# Predictions of a model fitted to DFT for real and hypothetical materials

1. β-gallia-type Ga2O3 (100) covered by Ru (0001): ML-r2SCAN+rVV10 (remark: this method failed a lab check) work of separation W_sep 1.1 J/m2
2. monoclinic Tl6S7 (P2_1/m, #11), thallium vacancy (V_Tl), in the growth that favours it most: ML-r2SCAN+rVV10 with HSE06 band edges (remark: further charges may be stable) energy of defect formation with the Fermi level at the gap centre 0.2 eV
3. amorphous Se60Y20Ta20 oxynitride with 38% N: an ML model of a learned potential specific mass 5.1 g/cm3
4. Cu5ScO4 (Pbcn), (111) surface, from the bulk band edges: ML-HSE06 valence band maximum below the vacuum level 5.5 eV
5. BaSO3 (R-3): ML-r²SCAN hole effective mass m_p* 4 m0
6. crystalline WVC2/a-HfO2 interface: ML-r²SCAN (remark: a learned potential made the glass; this method failed a lab check) EWF 4.4 eV
7. trigonal GaZn2O2N (P3m1, #156), temperature: 300: ML-r²SCAN mean κ_lat at room temperature with no phonon–isotope scattering (r2SCAN phonon BTE) 52 W/(m·K)
8. orthorhombic MoInLaSr3Ba2 (170) surface (Cmcm, #63): ML-r²SCAN γ_surf 0.4 J/m2